# Surrogate-model predictions (not first-principles results)

C₂O₆Th (#15), (100) surface plane, from the bulk band edges
functional: ML-r2SCAN+U
ionisation energy: 7.90 eV

ordered Ti₀.₅Hf₀.₅PtAl (#164)
functional: ML-r²SCAN
predicted bandgap: 0.00 eV

AuIrSSe (#166)
functional: ML-r²SCAN
static εr: 13.1

Tl(0001) in contact with ilmenite-type MgTiO₃(0001)
functional: ML-r2SCAN+rVV10
remark: this method failed a lab check
interfacial work of separation: 0.59 J m⁻²

PdGa5 on Si(001), with segregated C
functional: ML-r2SCAN with HSE06 band edges
remark: this method failed a lab check
n-type Schottky barrier: 0.59 eV

Hf3AlV3O15 (Cmce)
functional: ML-r²SCAN
shear elastic modulus: 62 GPa

amorphous Se₀.₇₃Sb₀.₂₃As₀.₀₄
functional: ML-r2SCAN+rVV10
remark: a learned potential made the glass
mass density (ρ): 4.88 g/cm^3

Br₃NTb₂ (#12), (100) surface plane
functional: ML-r²SCAN
surface energy γ: 0.05 J m⁻²